# Estimates from a network trained on simulations for materials that may not exist (not first-principles results)

CrCs₂H₆Tl (space group Fm3̄m)
functional: ML-r2SCAN+U+rVV10 shifted to the HSE06 gap
onset of direct absorption at 10 per μm: 2.96 eV

Al₂Bi₂Cl₈Li₂S₃ (space group P6̄2c)
functional: ML-r2SCAN shifted to the HSE06 gap + spin-orbit coupling
onset of direct absorption at 10 per μm: 2.97 eV

Mo₃S₄Se₄W (space group P6̄m2)
functional: ML-r2SCAN+rVV10 shifted to the HSE06 gap
onset of direct absorption at 10 per μm: 2.01 eV

AsCaCl₃Sr₂ (space group P4/mmm)
functional: ML-r2SCAN+rVV10 shifted to the HSE06 gap
onset of direct absorption at 10 per μm: 3.13 eV

Zr2Sb2S7 (space group Imm2)
functional: ML-r2SCAN+rVV10 shifted to the HSE06 gap
onset of direct absorption at 10 per μm: 2.31 eV

C₁₅H₁₅N₃O₅Se (space group P1̄)
functional: ML-r2SCAN+rVV10 shifted to the HSE06 gap
onset of direct absorption at 10 per μm: 3.32 eV

CdO₈Rb₂Se₂ (space group C2/c)
functional: ML-r2SCAN shifted to the HSE06 gap
onset of direct absorption at 10 per μm: 6.24 eV

Li₄N₁₀Ni₅ (space group P1̄)
functional: ML-r2SCAN+U shifted to the HSE06 gap
onset of direct absorption at 10 per μm: 1.66 eV

Ca3Cu2O4F2 (space group I4/mmm)
functional: ML-r2SCAN shifted to the HSE06 gap
onset of direct absorption at 10 per μm: 3.51 eV

Ca₁₁Nb₄O₂₁ (space group P3̄c1)
functional: ML-r2SCAN+U shifted to the HSE06 gap
onset of direct absorption at 10 per μm: 5.57 eV

GdO₃Y (space group R3̄)
functional: ML-r2SCAN shifted to the HSE06 gap
onset of direct absorption at 10 per μm: 6.37 eV

LiAgAt2 (space group P3m1)
functional: ML-r2SCAN shifted to the HSE06 gap + spin-orbit coupling
onset of direct absorption at 10 per μm: 3.13 eV

AgBa₂GaO₄ (space group I4̄2m)
functional: ML-r2SCAN shifted to the HSE06 gap
onset of direct absorption at 10 per μm: 4.51 eV

O₁₆SiTi₇ (space group Pc)
functional: ML-r2SCAN shifted to the HSE06 gap
onset of direct absorption at 10 per μm: 4.46 eV

NdBiO3 (space group P21/c)
functional: ML-r2SCAN shifted to the HSE06 gap
onset of direct absorption at 10 per μm: 4.14 eV

IrMgO₆Ta (space group P4₂nm)
functional: ML-r2SCAN shifted to the HSE06 gap
onset of direct absorption at 10 per μm: 1.86 eV

Cs2SnI4Cl2 (space group C2/m)
functional: ML-r2SCAN+rVV10 shifted to the HSE06 gap
onset of direct absorption at 10 per μm: 2.71 eV

AsSb₂Se₂ (space group C2/m)
functional: ML-r2SCAN+rVV10 shifted to the HSE06 gap
onset of direct absorption at 10 per μm: 1.49 eV

Rb2KNaCl4 (space group P-1)
functional: ML-r2SCAN+rVV10 shifted to the HSE06 gap
onset of direct absorption at 10 per μm: 7.10 eV

BiBrRa₂ (space group R3̄m)
functional: ML-r2SCAN shifted to the HSE06 gap + spin-orbit coupling
onset of direct absorption at 10 per μm: 1.70 eV

Ba₂O₆RhZn (space group Fm3̄m)
functional: ML-r2SCAN shifted to the HSE06 gap
onset of direct absorption at 10 per μm: 1.59 eV

GaH₃Na (space group P2₁/c)
functional: ML-r2SCAN shifted to the HSE06 gap
onset of direct absorption at 10 per μm: 4.83 eV

SrSn4S5 (space group C2/m)
functional: ML-r2SCAN shifted to the HSE06 gap
onset of direct absorption at 10 per μm: 1.63 eV

Ac2PbO4 (space group Fd-3m)
functional: ML-r2SCAN+U shifted to the HSE06 gap
onset of direct absorption at 10 per μm: 4.00 eV